According to ML-r2SCAN, Zr4AlGa3Ag4S16 (space group Fdd2, No. 43) (300 K) has a wavenumber below which vibrational modes carry 50% of the heat current of 25.6 cm-1. At the ML-r2SCAN level, SrEr2Te4 (space group Pnma) (at 300 K) shows a wavenumber below which vibrational modes carry 50% of the heat current of 32.5 cm-1. According to ML-r2SCAN, Sr3Ca3W2O12 (space group R-3, No. 148) (300 K) has a wavenumber below which vibrational modes carry 50% of the heat current of 48.5 cm-1. According to ML-r2SCAN+U, Co3VO4 (space group Pmma, No. 51) (300 K) has a wavenumber below which vibrational modes carry 50% of the heat current of 80.6 cm-1. According to ML-r2SCAN+rVV10, Cd3BeS4 (space group P-43m, No. 215) (300 K) has a wavenumber below which vibrational modes carry 50% of the heat current of 36.6 cm-1. According to ML-r2SCAN, Li14MgF16 (space group I4/mmm, No. 139) (300 K) has a wavenumber below which vibrational modes carry 50% of the heat current of 85.3 cm-1. At the ML-r2SCAN+U level, InMnO4 (space group P21/c, No. 14) (300 K) shows a wavenumber below which vibrational modes carry 50% of the heat current of 63.7 cm-1. According to ML-r2SCAN, Ba3CuPdO6 (space group C2/c, No. 15) (300 K) has a wavenumber below which vibrational modes carry 50% of the heat current of 50.9 cm-1. At the ML-r2SCAN+rVV10 level, YAuSnTe3 (space group Pnma, No. 62) (300 K) shows a wavenumber below which vibrational modes carry 50% of the heat current of 25.9 cm-1. According to ML-r2SCAN, LaFeN2 (space group P3121, No. 152) (300 K) has a wavenumber below which vibrational modes carry 50% of the heat current of 49.9 cm-1. According to ML-r2SCAN, Y2In2GeS8 (space group Cmc21, No. 36) (300 K) has a wavenumber below which vibrational modes carry 50% of the heat current of 32.1 cm-1. At the ML-r2SCAN+rVV10 level, PdSiS3 (space group C2/m, No. 12) (300 K) shows a wavenumber below which vibrational modes carry 50% of the heat current of 79.8 cm-1. According to ML-r2SCAN, BaAl2Si2O8 (space group P-3c1) (at 300 K) has a wavenumber below which vibrational modes carry 50% of the heat current of 80.8 cm-1. At the ML-r2SCAN level, Ca3V2O8 (space group C2/c, No. 15) (300 K) shows a wavenumber below which vibrational modes carry 50% of the heat current of 72.1 cm-1. According to ML-r2SCAN+U, Li2Co3MnO8 (space group C2/m) (at 300 K) has a wavenumber below which vibrational modes carry 50% of the heat current of 106 cm-1. At the ML-r2SCAN level, SrGeTeSe6 (space group P-6c2) (at 300 K) shows a wavenumber below which vibrational modes carry 50% of the heat current of 30.7 cm-1.